ML-r²SCAN with HSE06 band edges gives the ZrSi/AlGaN2(000-1) contact (remark: this method failed a lab check) an electron barrier of 1.39 eV. ML-r2SCAN predicts that amorphous Hf-Ti alloy (46 at.% Ti, balance Hf, 2.467 g/cm3) (remark: a learned potential made the glass) has a static dielectric constant of 17.1. ML-r2SCAN predicts that the (510) surface of Ti3W4Cr4 [C2/m] has a work function of 4.66 eV. ML-r²SCAN+rVV10 with HSE06 band edges gives cubic ScB12(100) on a cubic ZnS(110) substrate (remark: this method failed a lab check) an electron barrier of 1.25 eV. ML-r2SCAN predicts that LiAl2V3O8 [R-3m] (T = 300 K) has an isotopically pure lattice thermal conductivity of 24.1 W/(m K). ML-r²SCAN+rVV10 with HSE06 band edges predicts that cubic PbSe(111)/monoclinic SrSiO3(11-1) has a valence offset (film less substrate) of 3.99 eV. ML-r²SCAN+U predicts that the (100) surface of K4Tl6Cr4F21 [Pmmn] has a surface energy of 0.34 J/m2. ML-HSE06 + SOC predicts that Al0.0625In0.9375As/Al0.75In0.25As, pseudomorphic on GaSb(110) (remark: this method failed a lab check) has a hole barrier from the first layer into the second of 0.12 eV. ML-r²SCAN+rVV10 gives a-Te-As-Ge (22 at.% As and 7 at.% Ge, balance Te) (remark: a learned potential made the glass) a density of 5.45 g/cm³. ML-r2SCAN predicts that CdGeIrO5 [C2/c] has a hole mass of 1.74 m_e. ML-r²SCAN+rVV10 with HSE06 band edges predicts that cubic Au(111) on a tetragonal CaZnF4(112) substrate (remark: this method failed a lab check) has an electron barrier of 3.15 eV. ML-HSE06 + SOC predicts that In0.5Ga0.5As0.75P0.25/AlSb0.1875As0.8125, pseudomorphic on Al0.9375Ga0.0625As(001) (remark: this method failed a lab check) has a hole barrier from the first layer into the second of 0.22 eV. ML-r²SCAN+U gives Ba3NaLuMn7S2O18 [P-1] (T = 300 K) an isotopically pure lattice thermal conductivity of 1.36 W/(m K). ML-r2SCAN gives a-Ni-B-N-Si (26 at.% B, 19 at.% N and 16 at.% Si, balance Ni, 2.586 g/cm3) (remark: a learned potential made the glass) a static dielectric constant of 14.9. ML-r²SCAN+rVV10 predicts that a-Se-Si-Ga (15 at.% Si and 8 at.% Ga, balance Se) (remark: a learned potential made the glass) has a formation energy of -0.26 eV/atom. ML-r2SCAN gives NdIrSn2 [Immm] a shear modulus of 46.0 GPa. ML-r2SCAN predicts that an amorphous SiO2/HfO2 stack with an oxide layer whose cations are 75% lanthanum and 25% gadolinium (remark: a learned potential made the glass; this method failed a lab check; the HfO2 is largely crystalline) has a threshold shift of -0.608 V. ML-r2SCAN predicts that a crystalline Zr3NbN4 gate on amorphous SiO2 (remark: a learned potential made the glass; this method failed a lab check) has an effective work function of 3.22 eV. ML-HSE06 + SOC gives In0.125Al0.4375Ga0.4375Sb/Al0.0625Ga0.9375Sb on GaSb(001) (remark: this method failed a lab check) a hole barrier from the first layer into the second of -0.11 eV. ML-r²SCAN+rVV10 gives amorphous Ge55Te45 (remark: a learned potential made the glass) a formation energy of 0.10 eV/atom. ML-HSE06 gives Na4CeS4 [C2/m] a predicted band gap of 2.32 eV. ML-r²SCAN+U predicts that Rb4Ga2Si2Hg2O11 [P2_1/m] has a shear modulus of 19.5 GPa. ML-r2SCAN gives amorphous Al56Zr28Y16 oxide (remark: a learned potential made the glass) a static dielectric constant of 14.4. ML-r²SCAN+rVV10 gives amorphous Ni92Si8 oxide (remark: a learned potential made the glass) a formation energy of -1.56 eV/atom. an ML model of the study of adsorption in HSE06+D4 (starting from r²SCAN's structures) gives the (130) surface of GaThN [Cmcm] an adsorption energy of N by HSE06+D4 of -1.20 eV. ML-r²SCAN+rVV10 predicts that Li8TiP4 [P4_2mc] has a mean linear thermal expansion at 300 K of 22.2 ppm/K. ML-r²SCAN+rVV10 gives Be2CrTe6 [Fmmm] a plasma frequency of 2.95 eV. ML-r²SCAN and HSE06 predicts that SrCaZnN2 [P-3m1] has an electronic permittivity of 5.38. an ML model of a calculation of effective masses (r²SCAN on HSE06's structure, without spin-orbit coupling) predicts that AgZnGaO3 [P2_1] has a mean hole mass of 3.5 mₑ. ML-r2SCAN predicts that ScHfNi2 [Fm-3m] has a bulk modulus of 138 GPa. ML-r²SCAN+rVV10 predicts that P63/mmc Hf(0001) on Pm-3m NbIr3(111) (remark: this method failed a lab check) has a work of separation of 5.63 J/m². ML-r2SCAN gives V4Si5Se [Cmcm] a shear modulus of 102 GPa.